These calculated values have been blurred a little, so none is exact.

Method: approximate DFT-HSE06; property: charge-state transition level (2+/+) referenced to the VBM; structure: the Sb-P pair (Sb_Si–P_Si) in zinc-blende Si0.5Ge0.5 (an ordered alloy); value: 0.91 eV.
Our approximate DFT-r2SCAN estimate of the ΔE_seg (Si0.5Ge0.5 bulk → interface) for the Si0.5Ge0.5/Si(111) heterostructure with an interfacial Ge or Si atom replaced by Bi (1.95×10¹⁴ per cm²) (remark: the alloy is an ordered stand-in) is about -0.06 eV.
Property: charge-state transition level (2+/+) referenced to the VBM; system: the La-F pair (La_Hf–F_O) in ordered Hf0.5Zr0.5O2 (Pc, no. 7, an ordered alloy) (remark: the host may rearrange around F_O–La_Hf(+2)); approximate DFT-r2SCAN value: about -0.03 eV.
Using approximate DFT-r2SCAN, we find that the binding energy for (C_Ga-Mn_Ga)× from C_Ga• + Mn_Ga′ (energy cost of separating the pair) for the Mn-C pair (Mn_Ga–C_Ga) in wurtzite gallium(III) nitride (P63mc, no. 186) is about 0.96 eV.
For the Re–vacancy pair moving on the Ir sublattice in fcc iridium, the approximate DFT-r2SCAN highest transition-state energy among solute hops is 3.03 eV.
For the rhodium Σ19(331) boundary with S incorporated interstitially at position no. 1, the ΔE_seg per defect at the approximate DFT-r2SCAN level of theory is about -1.2 eV.
Using approximate DFT-r2SCAN, we find that the migration barrier for 3D diffusion for Zn_i migration in bixbyite indium sesquioxide (doubly positive) is 0.44 eV.
